Surrogate-model predictions

At the surrogate r2SCAN+rVV10 level, RhTe(10-10) grown on Ba2ZnN2(001) (remark: this method failed a lab check: work of separation) shows a W_sep of 0.74 J/m2.
At the surrogate r2SCAN+rVV10 level, P213 FeSi(110) on P2/c ZnWO4(111) shows a W_sep of 1.05 J/m2.